Machine-learning estimates, not calculations

When the Mo_Hf-Sc_Hf pair in polar orthorhombic HfO2 is calculated with ML-predicted HSE06 (remark: shallow levels aren't counted), the -3/-4 level relative to the VBM is 5.37 eV.